Calculated results with some random noise added

wurtzite AlN, extra N atom between lattice sites and the Zr-on-Al substitution on neighbouring sites; approximate HSE06; CBM-referenced depth of ε(0/-2) 1.45 eV
alpha-Al2O3, C replacing an Al atom; approximate HSE06; +3/+2 level below the conduction band minimum 7.95 eV
monoclinic ZrO2, Mg on Zr's site next to Sc on Zr's site; approximate HSE06 (remark: the host may rearrange around Mg_Zr–Sc_Zr(0)); E_C − ε(0/-1) 3.94 eV
α-quartz SiO2, S substituting for O paired with C at a site normally held by O at nearest-neighbour distance; approximate HSE06 (remark: the host may rearrange around C_O–S_O(+2)); +2/+1 level below the conduction band minimum 6.03 eV
zinc-blende GaP, complex of a vacant P site and interstitial H; approximate HSE06 (remark: v_P–H_i(-2) can rearrange into a lower defect; v_P–H_i can rearrange into a lower defect); E_C − ε(-1/-2) 0.37 eV
hexagonal La2O3 [P-3m1], Hf at a site normally held by La in the first coordination shell of Zr on the La sublattice; approximate HSE06 (remark: a level of Hf_La–Zr_La(-1) may be missing); 0/-1 thermodynamic level below the CBM 0.03 eV
wurtzite BeO [P63mc], V_O-V_O complex; approximate HSE06; CBM-referenced depth of ε(0/-1) 1.77 eV
Hf0.5Zr0.5O2 in hafnia's polar orthorhombic form, with Hf and Zr in alternate (001) planes, C at a site normally held by O with one La atom in place of a host Zr atom as its nearest neighbour; approximate HSE06 (remark: the host may rearrange around C_O–La_Zr(+3)); depth of the +3/+1 level below the CBM 2.48 eV
β-Ga2O3 [C2/m], substitutional N on the O site immediately neighbouring Li at an interstitial site; approximate HSE06; distance of the +2/+1 level below the conduction band 2.98 eV
wurtzite GaN, vacant Ga site in the first coordination shell of B on the Ga sublattice; approximate HSE06 (remark: B_Ga–v_Ga can rearrange into a lower defect); 0/-1 transition level relative to the CBM (downward) 2.26 eV
C-type Y2O3, O at an interstitial site as a nearest neighbour of a single O interstitial; approximate HSE06 (remark: O_i–O_i(-4) is lower with its parts further apart); energy of the -2/-4 transition below the conduction band bottom 3.02 eV
rutile GeO2, first-neighbour pair formed by Si occupying one Ge site and N substituting for O; approximate HSE06 (remark: N_O–Si_Ge(+4) has rearranged away from the named sites); charge transition level (+4/0) below the conduction band minimum 2.44 eV
ZnTe [F-43m], complex of Al at a site normally held by Zn and an extra H atom between lattice sites at nearest-neighbour separation; approximate HSE06; +2/0 level below the conduction band minimum 1.88 eV
3C-SiC [F-43m], B on Si's site next to a vacancy of Si; approximate HSE06 (remark: B_Si–v_Si(0) can rearrange into a lower defect; B_Si–v_Si can rearrange into a lower defect); transition level below conduction band (0/-1) 0.97 eV